Estimates, from a fitted model

# ML-estimated forbidden gap [electronvolts]; ML-estimated volume per atom [Å^3]; ML-estimated highest phonon frequency [cm⁻¹]; ML-estimated bulk modulus K [GPa]; ML-estimated Debye temperature θ_D [K]
Nd6Be(SnS7)2 | 2.27 22.6 476 62 281
Na0.04K0.96AsSe2 | 1.85 29.9 278 16 162
Mg0.13Rh1.87O3 | 1.49 10.49 669 230 466
Cu2GeSe2.41S0.59 | 1.10 20.9 352 69 257
Ba0.2Ca0.8O | 5.66 15.35 422 100 506
CuNbSe3Zr | 0.36 20.0 282 73 248
K3La0.98Ce0.02P2O8 | 7.58 14.82 1080 59 399
BaSc4Se7 | 1.35 24.6 287 59 273
Ca0.06Sr1.94MoO4 | 0.50 13.86 696 140 455
DyAu0.4Ga0.6O3 | 2.86 12.39 696 170 389
AgBiCl4 | 2.96 25.8 262 30 145
Cu1.62Ag0.38ZnSnSe4 | 0.99 23.5 241 59 236
Nd0.75Sc0.25CuS2 | 1.85 19.25 349 79 309
Ti0.1Fe0.9MoClO4 | 1.95 16.57 920 39 306
Cs6WSe3S2 | 1.89 40.2 348 15 113
YbNaW2O6 | 0.85 11.73 774 180 403
Li2CdSiSe4 | 2.82 23.6 461 43 235
BiI2.4F0.6 | 1.72 36.9 255 16 113
Ga0.83In0.17P | 2.25 21.2 381 80 409
Cs2MoO1.1Cl4.9 | 1.65 29.4 837 12 131
Ba3Y2(PO4)4 | 7.08 14.05 1115 76 400
BeO0.96Te0.04 | 7.10 7.96 974 190 996
TlCu0.95Na0.05ZrSe3 | 0.76 23.8 236 38 183
Ti0.1Nb0.9N2 | 1.38 10.69 912 260 644